{"compound": "GeSi5", "space_group": "P-3m1", "method": "ML-r2SCAN meta-GGA", "static dielectric constant ε0": 12}
{"compound": "Ta4Th2Li4Ba2O19", "space_group": "P-1, triclinic", "method": "ML-r2SCAN meta-GGA", "static dielectric constant ε0": 31}
{"compound": "CdHgMg2Se4", "space_group": "C2, monoclinic", "method": "ML-r2SCAN meta-GGA", "static dielectric constant ε0": 10}
{"compound": "MnHgN2", "space_group": "R-3m, rhombohedral", "method": "ML-r2SCAN meta-GGA", "static dielectric constant ε0": 29}
{"compound": "RhNdBa3O6", "space_group": "R-3c, rhombohedral", "method": "ML-r2SCAN meta-GGA", "static dielectric constant ε0": 16}
{"compound": "Ba2As2I7F7", "space_group": "Cm", "method": "ML-r2SCAN meta-GGA", "static dielectric constant ε0": 10}
{"compound": "CsZr2(NbO4)3", "space_group": "R-3c", "method": "ML-r2SCAN meta-GGA", "static dielectric constant ε0": 18}
{"compound": "UAg6O6", "space_group": "R3, rhombohedral", "method": "ML-r2SCAN meta-GGA", "static dielectric constant ε0": 13}